Within ML-r2SCAN, Cu4Au9Ga13 (P-6m2, no. 187) is found to have a cohesive energy of 3.3 eV/atom.
Fe4CuHf5 (P4/mmm, no. 123) was studied in ML-r2SCAN, where its cohesive energy equals 5.6 eV/atom.
Ba2RuCu2 (C2/m, no. 12) was studied in ML-r2SCAN, where its cohesive energy equals 3.5 eV/atom.
tin carbide (P312, no. 149) was studied in ML-r2SCAN+rVV10, where its cohesive energy equals 5.4 eV/atom.
Within ML-r2SCAN, Y2PdSi3 (P6_3/mmc, no. 194) is found to have a cohesive energy of 5.3 eV/atom.
Within ML-r2SCAN, TiAl2Zn2Pd7C4 (Amm2, no. 38) is found to have a cohesive energy of 4.9 eV/atom.
LaZr4SbO3 (P4/nmm, no. 129) was studied in ML-r2SCAN, where its cohesive energy equals 6.5 eV/atom.
Within ML-r2SCAN+rVV10, Sc3AlC3 (Pmma, no. 51) is found to have a cohesive energy of 6.3 eV/atom.
CaAg2Ge2 (I4/mmm) was studied in ML-r2SCAN, where its cohesive energy equals 3.4 eV/atom.
OAu2GaZr4 (P4/nmm, no. 129) was studied in ML-r2SCAN, where its cohesive energy equals 5.6 eV/atom.
Within ML-r2SCAN, Ba3CdTa2O9 (P-3m1) is found to have a cohesive energy of 6.3 eV/atom.
Ca2AgPaS5 (Cmc2_1, no. 36) was studied in ML-r2SCAN+rVV10, where its cohesive energy equals 5.1 eV/atom.